Formula; Method; Remark; Electron barrier [eV]
Pnma Ni₃B(010)/Cm ScAl₃N₄(010) [wurtzite (11-20)]; ML-r2SCAN+rVV10 with HSE06 band edges; this method failed a lab check; 2.53
Fd3̄m LaRu₂(110)/R3̄m Sb₂Te₂Se(0001); ML-r2SCAN+rVV10 with HSE06 band edges; this method failed a lab check; -0.08
Fm3̄m TaC(100)/I4₁/a BaWO₄(001); ML-r2SCAN+rVV10 with HSE06 band edges; this method failed a lab check; 1.12
Pm3̄m LaMg(100)/P6₃/m Sr₃GaN₃(0001); ML-r2SCAN+rVV10 with HSE06 band edges; this method failed a lab check; -0.56
P4132 Ta3Al2C(100) on F-43m GaSb(111)A, fit 2; ML-r2SCAN+rVV10 with HSE06 band edges; this method failed a lab check; 0.49
Cmcm TiSi₂(010)/P4/nmm Bi₂OS₂(001); ML-r2SCAN+rVV10 with HSE06 band edges; this method failed a lab check; -0.47
Pm3̄m ScPt(110)/P6̄m2 GaSe(0001); ML-r2SCAN+rVV10 with HSE06 band edges; this method failed a lab check; 0.32
Fd3̄m ZrMo₂(100)/R3̄m CdCN₂(011̄2); ML-r2SCAN+rVV10 with HSE06 band edges; this method failed a lab check; 1.59
P63/mcm Sc5Si3(10-10) on P21/m HfSe3(001); ML-r2SCAN+rVV10 with HSE06 band edges; this method failed a lab check; 0.02
Fm3̄m Cu(111)/I4̄2m Zr₃GeO₈(101); ML-r2SCAN+rVV10 with HSE06 band edges; this method failed a lab check; 2.16
P6/mmm NdGa₂(101̄1)/P4̄m2 AlInAs₂(100) [zincblende (110)]; ML-r2SCAN+rVV10 with HSE06 band edges; "this method failed a lab check; 4f levels left out"; 0.52
P6₃/mmc Cd(101̄0)/Fm3̄m NaH(100); ML-r2SCAN+rVV10 with HSE06 band edges; this method failed a lab check; 2.39
Fm-3m Al(100) on Pn-3m SiC2N4(110); ML-r2SCAN+rVV10 with HSE06 band edges; this method failed a lab check; 2.61
R32 Ni₃Se₂(112̄0)/R3m InGaZnO₄(112̄0); ML-r2SCAN+rVV10 with HSE06 band edges; this method failed a lab check; 0.32
Fd-3m LaRu2(110) on R-3c LaAlO3(10-14); ML-r2SCAN+rVV10 with HSE06 band edges; this method failed a lab check; 1.46
P63/mmc Mg(0001) on P21/m PbTi3O7(001); ML-r2SCAN+rVV10 with HSE06 band edges; this method failed a lab check; 0.46
P4/mmm TiAlN₂(001) [rock salt (100)]/I4̄2d CuAlS₂(110); ML-r2SCAN+rVV10 with HSE06 band edges; this method failed a lab check; 1.18
P4/nmm InBi(001)/F4̄3m SiC(110); ML-r2SCAN+rVV10 with HSE06 band edges; this method failed a lab check; 0.68
Fm3̄m Au(111)/I4̄3d Bi₄Si₃O₁₂(110); ML-r2SCAN+rVV10 with HSE06 band edges; this method failed a lab check; 2.38
Pm3̄m Sr₃SnO(100)/Fm3̄m SrS(100); ML-r2SCAN+rVV10 with HSE06 band edges; this method failed a lab check; 0.42
I4/mcm Mo₅Ge₃(100)/P1̄ In₄Sn₃O₁₂(011̄); ML-r2SCAN+rVV10 with HSE06 band edges; this method failed a lab check; -0.47
R3̄c Zr₃O(0001)/C2/c Y₂MoO₆(110); ML-r2SCAN+rVV10 with HSE06 band edges; this method failed a lab check; 0.31
P3̄m1 Ti₂O(0001)/I4/mmm Ca₄P₂O(001), lattice match 2; ML-r2SCAN+rVV10 with HSE06 band edges; this method failed a lab check; -0.07
I4/mcm Zr₂Ni(110)/Pa3̄ FeS₂(100); ML-r2SCAN+rVV10 with HSE06 band edges; this method failed a lab check; 0.42
I4/mcm Zr₂Si(211)/I4₁/a SrWO₄(001), lattice match 4; ML-r2SCAN+rVV10 with HSE06 band edges; this method failed a lab check; 1.03
Fm-3m La(111) on Pnma Sb2Se3(100); ML-r2SCAN+rVV10 with HSE06 band edges; this method failed a lab check; 0.38
Pm3̄m PrMg(110)/P4/nmm Bi₂OS₂(001); ML-r2SCAN+rVV10 with HSE06 band edges; "this method failed a lab check; 4f levels left out"; -0.43
Pnma Ni₂Si(100)/Fdd2 Au₂O₃(110); ML-r2SCAN+rVV10 with HSE06 band edges; this method failed a lab check; 1.23
P6/mmm YB₂(101̄0)/P6₃mc ZnS(101̄0) [4H polytype]; ML-r2SCAN+rVV10 with HSE06 band edges; this method failed a lab check; 1.30
C2/m TaSb₂(001)/R3̄m RbYS₂(101̄4); ML-r2SCAN+rVV10 with HSE06 band edges; this method failed a lab check; 0.69
Pnnm CuSe₂(010)/R3̄m MgCN₂(011̄2), lattice match 2; ML-r2SCAN+rVV10 with HSE06 band edges; this method failed a lab check; 4.03
Fm-3m Cu(100) on Fm-3m CdF2(111), fit 3; ML-r2SCAN+rVV10 with HSE06 band edges; this method failed a lab check; 0.45